Surrogate-model predictions

We ran ML-predicted HSE06 on a complex of Al on the Si site and Sr in place of one Si atom in alpha-quartz SiO2 (remark: shallow levels aren't counted) and found that its -2/-3 level relative to the VBM is 4.8 eV.

We ran surrogate r2SCAN on migration of interstitial Lu in ZrO2 [P42/nmc] (tetragonal, charge +1) and found that its migration barrier is 2.17 eV.

When the Cu_i-Cu_i complex in 4H-SiC is calculated with estimated HSE06, the binding energy with pair and constituents neutral is 1.36 eV.

We ran ML-estimated HSE06 on an O interstitial beside a Mn interstitial in monoclinic HfO2 [P21/c] (remark: shallow levels aren't counted) and found that its transition level for -1/-2 relative to the VBM is 4.1 eV.

We ran ML-predicted HSE06 on the Ca_Al-F_O complex in alpha-Al2O3 [R-3c] (remark: shallow levels aren't counted) and found that its transition level for +2/+1 relative to the VBM is 0.27 eV.

We ran ML-HSE06 on substitutional Na on the Ga sublattice paired with interstitial F in hexagonal GaN (remark: shallow levels aren't counted) and found that its ε(-1/-2) referenced to the valence band edge is 1.61 eV.

We ran ML-HSE06 on the +1 state of interstitial Mo in β-Ga2O3 and found that its diffusion barrier is 0.83 eV.

We ran estimated HSE06 on a single Sc atom replacing In next to substitutional S on the O site in bixbyite In2O3 [Ia-3] (remark: shallow levels aren't counted) and found that its transition level for +2/0 relative to the VBM is 1.72 eV.